Estimated by a model fitted to DFT

Task: estimate the surrogate r2SCAN+rVV10 result for AuSn₄(010) [Ccce] with a LaMg₃(111) [Fm3̄m] overlayer.
Answer: ideal work of separation 2.14 J/m^2